Estimates, from a fitted model

# ML-estimated second-order elastic constant C11 [GPa]; ML-estimated modulus of rigidity [GPa]; ML-estimated enthalpy of formation [eV/atom]
Cd3Se, 73 16 -0.27
Sn2Tl2O7, 288 73 -1.4
MgFe2S4, 91 25 -0.8
Pb0.3Se0.7Te, 49.5 14 -0.13
VTaMo, 340 68 -0.11
SnCo4Ho [P6/mmm], 187 53 -0.29
Ge7Br3, 60 15 -0.30
Mg2O, 165 49 -1.9
Rb2MoF6, 39.7 13 -2.9
Ru4CeC12, 321 80 0.09
HoMg0.95In0.05, 62 23 -0.15
MgClF, 112 29 -3.0
Co2GaZn2CaAs5, 153 44 -0.48
Li7S2Br3, 51 21 -1.6
Nb1.5Ta0.5N0.86 [P-31m], 450 130 -0.9
Fe2MgSe4 [Fd-3m], 68 18 -0.65
Ni6MnMgY2, 170 52 -0.35
Tb3SbSe3, 121 32 -1.8
VSiRh2, 333 100 -0.64
Ti0.65V0.35 [Im-3m], 140 29 0.00
Cu1.1797Ni1.7695Al0.9088Be0.142, 226 74 -0.35
TiSr [Pm-3m], 46.5 13 0.12
Fe5.89Ni1.11, 200 68 0.00
Ir0.47Mo0.53, 563 180 -0.29
WSn2Lu2EuO10, 213 61 -2.8
Co0.17Ni0.83, 275 90 -0.03
PdNa2I6, 18.2 4.6 -0.70
ZnIF, 49.3 11 -1.6
Rb2SeI6, 19.1 5.8 -0.72
AuRu, 320 75 0.27
KNaCl2, 44.9 12 -2.2
Ge7Pt3, 213 51 -0.34